Read every value below as a machine-learned estimate of what the stated method would give, not as a calculation or measurement. Some random noise has been added.

Using estimated r2SCAN, we find that the best-site segregation energy (interface minus semiconductor interior) for the MgPd (relaxed from COD 1538006)/Si(111) heterointerface hosting a single S atom replacing Si (remark: an idealized interface) is -1.5 eV.
The estimated HSE06 data give the pairwise binding energy for Al substituting for Ge paired with the La_Ge substitutional defect at nearest-neighbour distance in germanium (remark: all defects neutral) as about 0.91 eV.
Note that the estimated HSE06 neutral binding energy (referenced to the two isolated neutral defects, positive if pairing is favoured) for the nearest-neighbour configuration of Y on the Ge sublattice and Fe at a site normally held by Ge in SiGe is about 1.5 eV.
Going by estimated r2SCAN, the interfacial segregation energy (energy at the preferred interface site, taking the semiconductor interior as zero) for one Be atom in place of a host Si atom at the boundary between Si(001) and a film of Au2Ga (remark: an idealized interface) should be about -1.21 eV.
The estimated HSE06 data give the pair binding energy (energy of the isolated neutral defects minus that of the neutral pair) for B at a site normally held by Ge next to the Y_Ge substitutional defect in Ge (Fd-3m) as 1.00 eV.
As for the first-neighbour pair formed by Ti at a site normally held by Si and the As_C substitutional defect in SiC (F-43m), the complex binding energy (sum of the two neutral formation energies minus that of the neutral pair) with estimated HSE06 comes out at about 0.56 eV.
Next is Ni at a site normally held by In in the first coordination shell of Nb substituting for In in bixbyite In2O3, where estimated HSE06 puts the pair binding strength (energy by which the neutral pair lies below its separate neutral constituents) at 0.7 eV.
Next is the first-neighbour pair formed by F substituting for Se and substitutional F on the Se site in monolayer WSe2, where estimated HSE06 puts the complex binding energy (sum of the two neutral formation energies minus that of the neutral pair) at about 1.0 eV.
Estimated r2SCAN predicts the work of separation (relaxed, with the impurity staying on whichever surface gives the lower energy) for CoAl(110) on C54-type TiSi2(001) with H at a coverage of 1/3 ML trapped beneath the film (remark: not checked against measurements) to be about 2.1 J/m².
The estimated HSE06 defect-pair binding energy (all species neutral, positive for attraction) for an interstitial Ag atom next to substitutional Be on the Si site in ZrSiO4 (I41/amd) is about 6.11 eV.
This section concerns the nearest-neighbour pair of one Ta atom in place of a host W atom and substitutional B on the W site in monolayer WS2 (remark: all defects neutral), whose defect-defect binding energy in estimated HSE06 is about 0.63 eV.
In estimated r2SCAN, the relaxed film-substrate work of separation associated with the Ir(111)/tetragonal zirconia-type HfO2(101) boundary decorated with 6.7e14 atoms/cm² of N (remark: not checked against measurements) is about 0.69 J/m2.
Estimated binding energy for the first-neighbour pair formed by one Zn atom in an interstitial position and the Ge vacancy in GeO2 (P42/mnm) (remark: all defects neutral) (estimated HSE06): about 9.2 eV.
For a pair of adjacent defects in InGaAs2 comprising Hf at a site normally held by In and a single Mo atom replacing In, the association energy (energy released on pairing, with all species neutral) expected from estimated HSE06 is 0.29 eV.
The table lists the estimated r2SCAN relaxed adhesion energy (work per area to split the interface, minimized over which surface keeps the impurity) for Mo(110)/β-gallia-type Ga2O3(100) with Cl at 0.20 monolayer coverage between film and substrate (remark: not checked against measurements) as 0.1 J/m².
The estimated r2SCAN+rVV10 functional places the interfacial work of separation for Cr(110) on VC(001) (rock salt structure) with Cl at a dose of 1.3e15 cm^-2 where the two meet (remark: this method has passed no lab check, and failed one on pairs that react) at 0.6 J/m².
The estimated HSE06 data give the pair binding strength (energy by which the neutral pair lies below its separate neutral constituents) for substitutional Y on the Ge site adjacent to an extra Fe atom between lattice sites in SiGe (F-43m) as 2.5 eV.
